Output of a DFT surrogate for known or invented materials (not simulated directly):

## HgO in P4/nmm
ML-HSE06 with spin-orbit coupling where it matters, averaged at 300 K, over all directions results
⟨m_h*⟩ (HSE06): 1.05 mₑ

## C11Li10F2Br2O4 in P-1, no. 2
ML-r2SCAN+rVV10 results
hole effective mass m_p*: 5.1 mₑ

## BaSr2(PO4)2 in R-3m, no. 166
ML-r2SCAN results
hole effective mass m_p*: 3.8 mₑ

## RaRb2O4 in I41/a, no. 88
ML-r2SCAN results
hole effective mass m_p*: 7.5 mₑ

## Ca8H8Ag2N6O7S in Cc, no. 9
ML-r2SCAN+rVV10 results
hole effective mass m_p*: 6.3 mₑ

## BaAgScTe3 in Cmcm
ML-r2SCAN+rVV10 results
hole effective mass m_p*: 0.38 mₑ

## Li6B4O9 in P21/c, no. 14
ML-r2SCAN results
hole effective mass m_p*: 11.0 mₑ

## Al2In3Ga5As10 in P-4, no. 81
ML-r2SCAN results
hole effective mass m_p*: 0.41 mₑ

## C16H12N8CoPtS4 in C2/m
ML-r2SCAN+rVV10 results
hole effective mass m_p*: 10.2 mₑ

## MgCdSe2 in P3m1
ML-r2SCAN+rVV10 results
hole effective mass m_p*: 1.16 mₑ

## Zn3CoSe4 in I-42m, no. 121, carriers: holes
ML-HSE06 with spin-orbit coupling where it matters, averaged at 300 K, over all directions results
⟨m_h*⟩ (HSE06): 1.01 mₑ

## Hf3H13Se12N3O9 in P-1, no. 2
ML-r2SCAN+rVV10 results
hole effective mass m_p*: 3.7 mₑ